Surrogate-model predictions

When Co hopping between interstitial positions in BN (space group F4̄3m) (zinc-blende, q=+1) is calculated with ML-estimated hybrid DFT (HSE06), the migration barrier is 1.36 eV.

We ran estimated DFT (r2SCAN) on Se migration by the interstitial mechanism in Al2O3 (space group R-3c) (corundum, charge -2) and found that its migration barrier is 2.17 eV.

We ran surrogate hybrid DFT (HSE06) on S migration by the vacancy mechanism in ZnSe (space group F-43m) (zinc-blende, on Se's site, paired with a vacancy of Se, charge +2) and found that its migration barrier is 1.51 eV.

When C migration by the interstitial mechanism in MgO (space group Fm-3m) (rock-salt, charge -2) is calculated with surrogate hybrid DFT (HSE06), the migration barrier is 2.27 eV.

When B migration by the interstitial mechanism in HfO2 (space group Pca21) (polar orthorhombic, charge -3) is calculated with ML-estimated hybrid DFT (HSE06), the migration barrier is 1.57 eV.

We ran surrogate DFT (r2SCAN) on As hopping between interstitial positions in SiC (space group F4̄3m) (3C, q=0) and found that its migration barrier is 1.73 eV.

We ran estimated DFT (r2SCAN) on V_Sc-mediated Cd_Sc diffusion in Sc₂O₃ (scandium oxide) (space group Ia3̄) (bixbyite, q=-3) and found that its migration barrier is 2.59 eV.

When V_O-mediated Se_O diffusion in BeO (beryllium oxide) (space group P6₃mc) (wurtzite, q=+2) is calculated with ML-hybrid DFT (HSE06), the migration barrier is 3.42 eV.

We ran estimated DFT (r2SCAN) on Ta hopping between interstitial positions in CdTe (cadmium telluride) (q=+3) and found that its migration barrier is 1.21 eV.

When Re hopping between interstitial positions in Ge (q=+3) is calculated with ML-predicted hybrid DFT (HSE06), the migration barrier is 1.13 eV.

When V_Zr-mediated Zn_Zr diffusion in ZrO₂ (zirconium oxide) (space group P2₁/c) (monoclinic, q=-6) is calculated with ML-predicted DFT (r2SCAN), the migration barrier is 2.1 eV.

We ran ML-predicted DFT (r2SCAN) on Ta hopping between interstitial positions in LaAlO₃ (lanthanum aluminum oxide) (space group R3̄c) (rhombohedral, q=+5) and found that its migration barrier is 3.5 eV.